Machine-learning estimates (not simulated directly):

ML-r2SCAN meta-GGA predicts that Sr2PrIn2Ga4HF22 in P-1 (remark: without LO-TO splitting) has a top zone-centre optical mode of 1265 cm⁻¹.